Machine-learning estimates, not calculations

Crystal	Symmetry	Case	Method	Remark	Result
monoclinic HfO2	P2_1/c, monoclinic	cadmium-lanthanum pair (CdHf–LaHf)	ML-HSE06 hybrid DFT	shallow levels aren't counted	transition level above valence band (-1/-3) 1.7 eV
alpha-quartz SiO2	P3_221, trigonal	defect pair of a sodium atom occupying a silicon lattice site and vanadium at an interstitial site	ML-predicted HSE06 hybrid DFT	shallow levels aren't counted	transition level above valence band (+1/0) 3.05 eV